A fitted model's guesses (not first-principles results)

According to ML-DFT-PBEsol, the Zn3SiN (310) surface [No. 221] has a surface energy per unit area of 0.58 J/m².
According to ML-r2SCAN0, KBO2 [Pnma] has a static dielectric constant of 5.46.
At the ML-r2SCAN+rVV10 with HSE06 band edges level, sodium fluoride (100) (Fm-3m)/indium phosphide (110) (F-43m) shows a valence-band offset (film minus the substrate) of -4.52 eV.
According to ML-r2SCAN with HSE06 band edges, Ti on Mg's site in MgTiO3 [R-3] (in the growth that favours it most) (remark: further charges may be stable) has an energy of defect formation with the Fermi level at the gap centre of -2.46 eV.
At the ML-r2SCAN+rVV10 with HSE06 band edges level, the palladium(111)/monolayer indium monoselenide junction (remark: this method failed a lab check) shows an electron Schottky barrier of 0.65 eV.
According to ML-r2SCAN, from the Fermi surface, Co2CuGe3 [P63/mcm] has a mean plasma frequency of 4.12 eV.
At the ML-r2SCAN+rVV10 with HSE06 band edges level, N on Se's site in InSe [R3m] (remark: further charges may be stable) shows an E(+/0) - E_VBM of 0.01 eV.
At the ML-r2SCAN+rVV10 with HSE06 band edges level, MgAl2C2(10-11) (P-3m1)/lanthanum rhodate (001) (Pnma) shows a valence-band offset (film minus the substrate) of 1.03 eV.